Estimates, from a fitted model

Columns: ML-estimated volume per atom [Å³ per atom]; ML-estimated volume modulus [GPa]; ML-estimated formation enthalpy [eV/atom]; ML-estimated thermal expansion coefficient α [ppm/°C]
As0.75P0.25S 25, 11.4, -0.19, 29.5
Rb2Ge2S5 28, 15.9, -0.91, 24.2
Ca₂CuB₂O₆ 11.4, 92, -2.70, 9.1
C3H6OS2 11.5, 8.5, -0.15, 28.7
Ca5In4Ni2 26, 48.4, -0.46, 18.6
Sr₂GaSbS₅ 25, 44.7, -1.43, 13.8
KNb₂Fe₂H₃O₁₀ 11.5, 79, -2.05, 11.1
PrTe₂O₉ 13.3, 90, -1.61, 8.9
Ba₂BN₂F 19.2, 57, -1.95, 13.6
ZnSnRu₂ (space group P6₃/mmc) 15.2, 189, -0.18, 10.3
YbTmSe₃ 25, 64, -2.02, 11.7
Nd₂Be₁₇ (space group R-3m) 10.7, 109, -0.17, 9.4
BaBi₂Mg 34, 32.9, -0.74, 19.0
ErVS₄ 22, 60, -1.41, 9.9
Sr₀.₉₆Ca₀.₀₄HfP₂O₈ 13.4, 70, -3.18, 7.3
C₁₂H₁₄CoN₄O₁₄ 10.0, 14.4, -0.66, 26.7
GeBH3CCl5O 18.9, 9.5, -0.88, 29.7
Ba₂I₄O₁₅PdRu 16.4, 40.9, -1.12, 19.7
WBrO₂ 18.0, 59, -1.71, 12.2
Y₃Cu₂Cl₇ 24, 30.2, -1.93, 21.6
BaCuSbAsF₁₂ 15.2, 22.8, -2.57, 18.5
BeH₁₂CO₉ (space group C2/c) 8.7, 20.6, -1.30, 28.3
La₃Co₂O₆ 13.7, 126, -2.86, 13.4
NaGdAs₂H₄O₉ 11.7, 53, -1.83, 14.8